Estimates, from a fitted model

The accepted ML-estimated thermal conductivity of TiSe₆As₂ is 2.2 W m⁻¹ K⁻¹.

Per our discussion, Tl2MoO3 has an ML-estimated thermal conductivity of 3.81 W/(m K).

The ML-estimated thermal conductivity of Li₄Al₅In₃Sn₂O₁₈ is close to 3.46 W/(m K).

For comparison, InSbTe₂.₇Fe₀.₃ has an ML-estimated thermal conductivity k of 0.64 W/mK.

The material of interest, Ba4GdB3O10, has an ML-estimated thermal conductivity of 2.2 W/(m K).

The ML-estimated thermal conductivity of Sc6OsSb2 is of order 7.9 W/(m K).

For SmAs₀.₉P₀.₁O₄: ML-estimated room-temperature thermal conductivity ≈ 2.9 W/(m K)

We note that MoS₀.₅₈Se₁.₄₂ has an ML-estimated coefficient of thermal conductivity of 21.1 W/(m K).

> what's the room-temperature ML-estimated thermal conductivity of Ni₂O?
34.0 W m⁻¹ K⁻¹